Estimates, from a fitted model

For each compound: ML-estimated enthalpy of formation ΔH_f [eV atom⁻¹]; ML-estimated melting temperature T_m [K]; ML-estimated bulk modulus B [GPa]
AlFMgO4Sn | -2.88, 2020, 140
Zn3Pb4F22 | -2.22, 809, 23
GdCo | -0.17, 1307, 65
Rb2SeI6 | -0.72, 686, 14
Nb2Si8O9 (Pnma) | -1.99, 1434, 90
CeIn13 | -0.17, 625, 47
Ba3SiSbAgO4 | -2.45, 1627, 58
Al7Ga2P9 | -0.73, 2058, 90